Estimated by a model fitted to DFT

compound & functional & remark & work of separation [J/m²] \\
\hline
Cmcm HfSi2(010) on Pm-3n V3Si(100) & ML-predicted r2SCAN+rVV10 & - & 3.78 \\
Cr$_2$AlC (0001) (P6$_3$/mmc) on Te (10$\bar{1}$0) (P3$_1$21) & ML-predicted r2SCAN+rVV10 & this method failed a lab check: work of separation & 3.21 \\